These calculated values have been blurred a little, so none is exact

| formula | space group | case | method | remark | result |
|---|---|---|---|---|---|
| diamond cubic Si | Fd-3m | Zn on Si's site next to interstitial O | approximate HSE06 | - | 0/-1 level, VBM-referenced 0.78 eV |
| wurtzite GaN | - | nearest-neighbor pair of a V_N vacancy and Ge substituting for Ga | approximate HSE06 | - | neutral-state association energy 1.08 eV |
| β-Ga2O3 | - | Sn occupying one Ga site paired with a single O interstitial at nearest-neighbour distance | approximate HSE06 | Sn_Ga–O_i(+1) is lower with its parts further apart | complex binding energy, Sn_Ga(+1) + O_i(0) → Sn_Ga–O_i(+1) -0.59 eV |
| CaF2 | Fm-3m | Y substituting for Ca in the first coordination shell of O occupying one F site | approximate HSE06 | the host may rearrange around O_F–Y_Ca(+2) | E(+2/+1) − E_VBM 1.69 eV |
| o-HfO2 | Pca21 | complex of the C_O substitutional defect and Zr on the Hf sublattice at nearest-neighbour separation | approximate HSE06 | the host may rearrange around C_O–Zr_Hf(+4); C_O–Zr_Hf(+4) may not be converged | E(+4/+3) − E_VBM 3.37 eV |
| 4H-SiC | P63mc | Al_Si-B_Si pair | approximate HSE06 | - | binding energy, neutral complex from neutral partners 0.92 eV |
| zinc-blende GaAs | - | F atom at an interstitial site with charge -1 | approximate r2SCAN | - | diffusion barrier (in all three dimensions) 0.77 eV |